Machine-learning estimates, not calculations

formula & functional & remark & W_sep [J/m^2] \\
\hline
ScB12(111) [Fm-3m]/Zr2Ni(110) [I4/mcm] & ML-estimated r²SCAN+rVV10 & - & 6.9 \\
Ta3B2(100) [P4/mbm]/Ti3AlC(111) [Pm-3m] & ML-estimated r²SCAN+rVV10 & - & 5.2 \\
LaAlO3(01-12) [R-3c]/ZnS(100) [F-43m] & ML-estimated r²SCAN+rVV10 & - & 1.6 \\
Fm-3m ScSe(100) on P63/mmc Ti3AlC2(0001) & ML-estimated r²SCAN+rVV10 & - & 2.5 \\
LaP(100) [Fm-3m]/UO3(100) [Pm-3m] & ML-estimated r²SCAN+rVV10 & - & 1.5 \\
BeTe(110) [F-43m]/Pb2OClF(010) [Cmme] & ML-estimated r²SCAN+rVV10 & - & 0.6 \\
Cu(100) [Fm-3m]/AcH2(111) [Fm-3m] & ML-estimated r²SCAN+rVV10 & - & 1.9 \\
interface between Os(0001) and Li2SiO3(100) (lithium metasilicate structure) & ML-estimated r²SCAN+rVV10 & this method failed a lab check: a work of adhesion's change between two substrates & 0.6 \\
Co(0001) [P63/mmc]/Ca3GeO(110) [Imma] & ML-estimated r²SCAN+rVV10 & this method failed a lab check: work of separation & 2 \\
interface between Ca(111) and Pd2Si(0001) (Fe2P structure) & ML-estimated r²SCAN+rVV10 & this method has passed no lab check, and failed one on pairs that react & 2.3 \\
TaN(11-20) [P-62m]/VN(100) [Fm-3m] & ML-estimated r²SCAN+rVV10 & - & 2.9 \\
Fddd TiSi2(111) on I-42d AgAlSe2(101) & ML-estimated r²SCAN+rVV10 & this method failed a lab check: work of separation & 1 \\
interface between Tl(0001) and Hf-terminated SrHfO3(010) (orthorhombic perovskite structure) & ML-estimated r²SCAN+rVV10 & this method failed a lab check: a work of adhesion's change between two substrates & 0.6 \\
TiAl(110) [P4/mmm]/Co(0001) [P63/mmc] & ML-estimated r²SCAN+rVV10 & - & 4.1 \\
P-3m1 HfS2(0001) on Fm-3m K2Te(111) & ML-estimated r²SCAN+rVV10 & - & 0.2 \\
Ti3AlC2(0001) [P63/mmc]/AlGaN2(010) [Pmc21] [wurtzite (10-10)] & ML-estimated r²SCAN+rVV10 & this method failed a lab check: work of separation & 4.1 \\
interface between Ba(110) and NbB(111) (CrB structure) & ML-estimated r²SCAN+rVV10 & this method has passed no lab check, and failed one on pairs that react & 1.9 \\
Ti3Al(10-10) [P63/mmc]/ThN(100) [Fm-3m] & ML-estimated r²SCAN+rVV10 & - & 2.6 \\
CoPt(101) [P4/mmm]/YSi2(10-11) [P6/mmm] & ML-estimated r²SCAN+rVV10 & - & 3.1 \\
Fe(100) [Im-3m]/CoGa(111) [Pm-3m] & ML-estimated r²SCAN+rVV10 & - & 3.9 \\
interface between Ir(001) and YAlO3(001) (orthorhombic perovskite structure) & ML-estimated r²SCAN+rVV10 & this method failed a lab check: a work of adhesion's change between two substrates & 1.9 \\
P63/mmc V2AlC(0001) on P213 CoSi(100) & ML-estimated r²SCAN+rVV10 & - & 4.7 \\
TiTe2(0001) [P-3m1]/Zr5Ge3(10-10) [P63/mcm] & ML-estimated r²SCAN+rVV10 & - & 2 \\
ThGe(100) [Fm-3m]/MgBe2N2(0001) [P-3m1] & ML-estimated r²SCAN+rVV10 & this method failed a lab check: work of separation & 0.7 \\
Zr(10-11) [P63/mmc]/NbGa3(001) [I4/mmm] & ML-estimated r²SCAN+rVV10 & - & 3.5 \\
InS(101) [Pnnm]/MgGeP2(100) [I-42d] & ML-estimated r²SCAN+rVV10 & - & 0.9 \\
Hf2Ge(211) [I4/mcm]/TiN(100) [Fm-3m] & ML-estimated r²SCAN+rVV10 & - & 2.3 \\
interface between Pd(001) and Ta2O5(110) (B-type pentoxide structure) & ML-estimated r²SCAN+rVV10 & this method failed a lab check: a work of adhesion's change between two substrates & 1.3 \\
W2B(101) [I4/mcm]/InSb(110) [F-43m] & ML-estimated r²SCAN+rVV10 & this method failed a lab check: work of separation & 2.4 \\
P63/mmc AuSn(10-10) on Pna21 BiInO3(100) & ML-estimated r²SCAN+rVV10 & this method failed a lab check: work of separation & 1 \\
RhSi(111) [P213]/TiO2(110) [P42/mnm] & ML-estimated r²SCAN+rVV10 & this method failed a lab check: work of separation & 1 \\
ThNiSn(110) [F-43m]/Ag2SO4(011) [Fddd] & ML-estimated r²SCAN+rVV10 & - & 1.9 \\